Compound; Space group; System; Theory; Remark; Result
Ba15Ra2SrS18; P1; -; ML-r²SCAN+rVV10 shifted to the HSE06 gap; -; refractive index at 589 nm 2.2
Cs2KUSe4; P2/m; -; ML-r²SCAN+rVV10; -; isochoric specific heat at 298 K 0.23 J/(g K)
Ba2SrAs4; Fdd2; (0 1 0) face, from the bulk band edges; ML-HSE06; -; electron affinity 2.3 eV
Co3GaSn5; C2/m; -; ML-r²SCAN; -; interband ε2 (5 eV) 10
BaMnNiAs2; I-4m2; -; ML-r²SCAN; -; mean interband ε2 from 800 to 2500 nm 12
Ba3GaB9O18; P6_3/m; -; ML-r²SCAN; -; elastic constant (C33) 112 GPa
CaMgSe2; R-3m; -; ML-r²SCAN shifted to the HSE06 gap; -; onset of direct absorption at 1 per μm 3.8 eV
amorphous Bi48Se19Te33; -; -; ML-r²SCAN+rVV10; a learned potential made the glass; mean coordination 3
Sr2InVO6; Pnma; indium-on-strontium antisite defect (In_{Sr}), in the growth environment that most promotes this defect; ML-r²SCAN with HSE06 band edges; further charges may be stable; formation energy with Fermi level at valence band top (charge -1) 4.5 eV
V2AlGe2; P4/mbm; -; ML-r²SCAN; -; permittivity at 633 nm (ε2) 22
La2CoPd; Amm2; -; ML-r²SCAN; -; universal anisotropy index 0.7
Zr2Al12V3Ni9; Pm; -; ML-r²SCAN; -; longitudinal sound speed 6.8 km/s
C17H18N2O; P2_1; -; ML-r²SCAN+rVV10; -; distance to the next valence band 0.00 eV
Sc8ZnAl2; C2/m; -; ML-r²SCAN; -; resistivity times mean free path along best axis 29 ×10⁻¹⁶ Ω m²
Co2P; P-6; -; ML-r²SCAN; -; cohesive energy 4.7 eV/atom
Na2LiBe2F7; P-421m; -; ML-r²SCAN; -; largest longitudinal e 0.1 C/m²